# Estimates from a network trained on simulations for known or invented materials (not simulated directly)

orthorhombic GaNdO3, (121)-oriented surface / an ML model of the study of adsorption in HSE06 (starting from r²SCAN's structures) / adsorption energy of F by HSE06: 0.65 eV
Ru2Pt2GaAl3 in P21, (10-1) surface / ML-RPBE / adsorption energy of C by RPBE: 2.54 eV
PdSn2Sr2 in I4/mmm, (101)-oriented surface / ML-RPBE / adsorption energy of CO by RPBE: -0.77 eV
CaInTa2Zn14Zr2 in P4/mmm, (001)-oriented surface / ML-RPBE / adsorption energy of H by RPBE: -0.12 eV
FeO3Se in Pnma, (001)-oriented surface / ML-r2SCAN meta-GGA / adsorption energy of NH3 by r2SCAN: -0.85 eV
CoNi4Zn5 in P4/mmm, (001) surface / ML-r2SCAN meta-GGA / adsorption energy of OH by r2SCAN: -0.73 eV
Cu2La5Y5 in Amm2, (010)-oriented surface / ML-RPBE / adsorption energy of CO by RPBE: -2.66 eV
As8Ca8CuLi7 in P21, (101)-oriented surface / ML-RPBE / adsorption energy of O by RPBE: -0.53 eV
Er2Si6Ti in P6222, (0001)-oriented surface / an ML model of the study of adsorption in HSE06 (starting from r²SCAN's structures) / adsorption energy of O by HSE06: -1.70 eV
Pa5Te4 in I4/m, (110) surface / an ML model of the study of adsorption in HSE06+D4 (starting from r²SCAN's structures) / adsorption energy of H by HSE06+D4: -0.55 eV
Na3Cr3TiS8 in R-3m, (0001) surface / ML-RPBE / adsorption energy of CO by RPBE: -0.35 eV
Mo2NiRh6 in C2/m, (20-1)-oriented surface / ML-r2SCAN meta-GGA / adsorption energy of N by r2SCAN: -1.04 eV